{"formula": "RbRhTe2", "sg": "P63/mmc, #194", "xc": "ML-r2SCAN+rVV10", "shear modulus [GPa]": 26.0}
{"formula": "Pd(001) coating on Ta-terminated Ta2AlC(0001)", "xc": "ML-r2SCAN+rVV10", "remark": "this method failed a lab check", "work of separation [J/m²]": 5.79}
{"formula": "Mg2MnF6", "sg": "I41md", "case": "Mg on F's site", "xc": "ML-HSE06", "remark": "further charges may be stable", "transition level above valence band (+1/0) [eV]": 4.18}
{"formula": "InAlP2", "sg": "P-4m2, #115", "case": "Fe in an interstitial position", "xc": "an ML model of the study of a defect (r2SCAN, against HSE06's band edges)", "remark": "further charges may be stable", "defect's formation energy in mid-gap, under the growth that favours it [eV]": 2.46}
{"formula": "Ca2AlSi2", "sg": "Immm, #71", "case": "Ca vacancy (Va_Ca) diffusion, path: the easiest", "xc": "ML-r2SCAN on a learned potential's paths", "migration barrier [eV]": 0.90}
{"formula": "CaHg2TeO6", "sg": "R-3, #148", "case": "Cl substitutional on O", "xc": "ML-r2SCAN with HSE06 band edges", "remark": "further charges may be stable", "transition level above valence band (+1/0) [eV]": 2.46}
{"formula": "Tl2Sb2Te", "sg": "R-3m", "xc": "ML-r2SCAN+rVV10", "bulk modulus [GPa]": 31.1}
{"formula": "Al9As8N", "sg": "P1, #1", "xc": "ML-HSE06", "estimated band gap [eV]": 1.64}